crystal	space group	functional	result
tetragonal potassium mercury indium fluoride KHg2InF6	I4/m	ML-r2SCAN shifted to the HSE06 gap	photovoltaic efficiency limit of a 0.5 μm film from direct optical transitions 0.1 %
monoclinic cobalt copper silicide CoCu47Si16	Cm	ML-r2SCAN meta-GGA	modulus of the electron spin polarization P(EF) 0.8 %